amorphous SnTeSe (atomic ratio Sn:Te:Se = 49:21:30) by ML-r2SCAN (remark: a learned potential made the glass) => static k value 36.4